# Properties predicted by machine learning

Compound  Space group  Method  Bulk modulus [GPa]
As1 C1 Zr2  P63/mmc, no. 194  ML-r2SCAN meta-GGA  164
Fe3 Ge1 Pt4  P4/mmm, no. 123  ML-r2SCAN meta-GGA  211